Surrogate-model predictions

With ML-estimated HSE06, we obtain for the Br-on-N substitution and Li at a site normally held by Ga side by side in wurtzite GaN a binding energy (positive if they attract) (Br_N(+2) + Li_Ga(0) → Br_N–Li_Ga(+2)) of 1.71 eV.
With surrogate HSE06, we obtain for a vacancy on the O sublattice next to the Fe-on-Zr substitution in ZrSiO4 (space group I41/amd) an energy gain upon Fe_Zr(-2) + v_O(0) → Fe_Zr–v_O(-2) of 0.74 eV.
Calculations on the 1NN complex of the Sb vacancy with a single Na interstitial in zinc-blende GaSb with surrogate HSE06 yield a binding energy (positive if they attract) (between neutral defects) of 1.28 eV.
Calculations on Sb on the Ge site beside Pt replacing a Ge atom in zinc-blende SiGe (space group F-43m) (an ordered alloy) with ML-estimated HSE06 yield a neutral complex dissociation energy of 0.8 eV.
With estimated HSE06, we obtain for interstitial C next to interstitial O in beta-Si3N4 an energy gain upon C_i(+1) + O_i(0) → C_i–O_i(+1) of 2.21 eV.
Calculations on Cd on Zn's site next to Zr on Zn's site in sphalerite ZnSe with estimated HSE06 yield a defect-pair binding energy for Cd_Zn(0) + Zr_Zn(+1) → Cd_Zn–Zr_Zn(+1) of 0.11 eV.
With ML-estimated HSE06, we obtain for Li at an interstitial site immediately neighbouring the P_Si substitutional defect in Si2N2O (space group Cmc21) a binding energy (positive if they attract) (P_Si(+1) + Li_i(+1) → P_Si–Li_i(+2)) of -0.79 eV.
Calculations on a beryllium interstitial beside substitutional sulfur on the oxygen sublattice in beta-Ga2O3 (space group C2/m) with surrogate HSE06 yield a reaction energy gain for S_O(0) + Be_i(+2) → S_O–Be_i(+2) of -0.04 eV.
Calculations on a Ga atom occupying an As site paired with a Cr interstitial in zinc-blende GaAs with ML-HSE06 yield a pair binding energy at total charge +1 of 1.25 eV.
With ML-HSE06, we obtain for Mn on Al's site next to Sc on Al's site in w-AlN an energy released by the reaction Mn_Al(+1) + Sc_Al(0) → Mn_Al–Sc_Al(+1) of 0.1 eV.
Calculations on sulfur replacing an oxygen atom paired with selenium on the oxygen site in α-Al2O3 (space group R-3c) with ML-HSE06 yield a fixed-charge binding energy for S_O(+2) + Se_O(+2) → S_O–Se_O(+4) of 0.17 eV.
With ML-estimated HSE06, we obtain for a complex of aluminum in place of one titanium atom and substitutional sodium on the titanium sublattice in anatase TiO2 (space group I41/amd) a binding energy with pair and constituents neutral of 1.06 eV.
With ML-estimated HSE06, we obtain for an interstitial Si atom and a single Be interstitial on neighbouring sites in α-quartz SiO2 (space group P3221) a pair binding energy at total charge +2 of 1.22 eV.
With estimated HSE06, we obtain for a complex of substitutional Fe on the Si sublattice and a C vacancy in 3C-SiC a complex binding energy, Fe_Si(0) + v_C(0) + e⁻ → Fe_Si–v_C(-1) of 2.27 eV.
With estimated HSE06, we obtain for Sc on Zn's site next to Zn on Ga's site in crystalline InGaZnO4, with Ga and Zn ordered in rows a complex binding energy, Sc_Zn(+1) + Zn_Ga(-1) → Sc_Zn–Zn_Ga(0) of 0.43 eV.
Calculations on Y replacing a Mo atom beside a Ti atom occupying a Mo site in 2H-MoS2 (space group P63/mmc) with ML-HSE06 yield an energy lowering upon pairing, Ti_Mo(0) + Y_Mo(-1) → Ti_Mo–Y_Mo(-1) of 0.39 eV.
Calculations on the Cl_O substitutional defect and the Zn_Zr substitutional defect on neighbouring sites in monoclinic ZrO2 with ML-predicted HSE06 yield a charge-conserving binding energy for Cl_O(+3) + Zn_Zr(0) → Cl_O–Zn_Zr(+3) of 1.94 eV.
Calculations on the Be_W-Ni_i pair in bulk 2H-WSe2 with ML-estimated HSE06 yield a binding energy (positive if they attract) (Fermi level at the valence band's top) of 0.87 eV.
Calculations on a Fe_i interstitial beside Si on the P site in zinc-blende GaP (space group F-43m) with ML-predicted HSE06 yield a binding energy of the pair in charge state 0 of 0.62 eV.
Calculations on a Co interstitial beside Nb substituting for Mg in MgO (space group Fm-3m) with ML-HSE06 yield a charge-conserving binding energy for Nb_Mg(0) + Co_i(-1) → Nb_Mg–Co_i(-1) of 1.04 eV.
With ML-predicted HSE06, we obtain for a missing carbon atom next to a potassium interstitial in diamond (C) a stabilization energy of the pair in v_C(0) + K_i(+1) → v_C–K_i(+1) of 3.37 eV.
With surrogate HSE06, we obtain for N on O's site next to P on Y's site in bixbyite Y2O3 a reaction energy gain for N_O(+3) + P_Y(+2) → N_O–P_Y(+5) of 0.61 eV.
With ML-HSE06, we obtain for O on N's site next to P on N's site in BN (space group F-43m) a defect-pair binding energy for O_N(+1) + P_N(0) → O_N–P_N(+1) of 0 eV.
With ML-predicted HSE06, we obtain for a complex of zinc at a germanium site and a hydrogen interstitial in alpha-quartz GeO2 (space group P3121) a binding energy of the neutral pair of 4.96 eV.